Machine-learning estimates for known or invented materials.

Pd5Rh24 [Im-3m]; ML-r2SCAN, quasi-harmonic to first order; mean linear thermal expansion at 300 K by r2SCAN: 9.2 10⁻⁶/K
CsKCuSb [Amm2], (010) facet; ML-r²SCAN; ionization potential: 1.70 eV
amorphous Sn62Si20Ga12In6 oxide; ML-r2SCAN+rVV10 (remark: a learned potential made the glass); formation energy: -1.98 eV/atom
BL Cu3S2O6Br2; ML-r2SCAN+rVV10 (remark: this method failed a lab check); work of separation: 0.246 J/m²
Ba2CuTa4Sn3 [P-4m2]; ML-r²SCAN; plasma frequency: 2.46 eV
HfMo3Au12 [P4/mmm]; ML-r²SCAN; plasma frequency: 3.95 eV
film of CuS2 on Ge(111); ML-r2SCAN with HSE06 band edges (remark: this method failed a lab check); electron barrier: 0.38 eV
film of Be4B on c-BN(110); ML-r²SCAN; interface energy: 3.58 J/m²
CoSi2(110) contact to InSe monolayer; ML-r2SCAN+rVV10 with HSE06 band edges (remark: this method failed a lab check); electron barrier: 0.51 eV
In0.6875Al0.0625Ga0.25As/InAs, strained to InP (001); ML-HSE06+SOC (remark: this method failed a lab check); hole barrier from the first layer into the second: -0.13 eV
β-AlGaO3/β-Al0.5In0.5GaO3, strained to β-Al0.5Ga1.5O3 (001); an ML model of a dielectric-dependent hybrid+SOC (remark: this method failed a lab check); hole barrier from the first layer into the second: -0.42 eV
a-Ge–Te–Se–S (34 at.% Ge, 8 at.% Te, 54 at.% Se and 4 at.% S); ML-r2SCAN with HSE06's shift (remark: a learned potential made the glass; this method failed a lab check); predicted Tauc gap: 1.29 eV
Ti6BiO11 [R-3c]; ML-r²SCAN; energy of formation: -2.98 eV per atom
film of MgWO4(11-1) (P2/c) on CdSe(10-10) (P63mc); ML-r2SCAN+rVV10 with HSE06 band edges; valence offset (film less substrate): -2.68 eV
amorphous Ni75Nb25; ML-r²SCAN (remark: a learned potential made the glass); formation energy: -0.10 eV/atom
CsMg5H11 [P-421m], (100) surface; ML-r²SCAN; ionization potential: 5.10 eV
BaAgScGeS4 [C2]; ML-r2SCAN+rVV10; shear modulus: 21.6 GPa
a-Ga–Sb–Se (33 at.% Ga, 11 at.% Sb and 56 at.% Se); ML-r²SCAN (remark: a learned potential made the glass); static dielectric constant: 15.0
C16H16N2 [Cc]; ML-r2SCAN+rVV10; energy of formation: 0.00 eV per atom
Na2CeGeSe4 [Pm]; ML-r2SCAN+rVV10; predicted band gap: 0.28 eV
Be12Sb4O21 [P21/c]; ML-r2SCAN+U; electronic permittivity: 3.54
Zn3SnO2 [P63/mmc]; ML-r²SCAN; shear modulus: 26.6 GPa
Mn–In–Si metallic glass (67 at.% Mn, 9 at.% In and 24 at.% Si); ML-r²SCAN (remark: a learned potential made the glass); density: 5.86 g/cm³
Ta-ended CuAl2-structured Ta2B(001)–Ag(001) interface; ML-r2SCAN+rVV10 (remark: this method failed a lab check); work of separation: 3.16 J/m²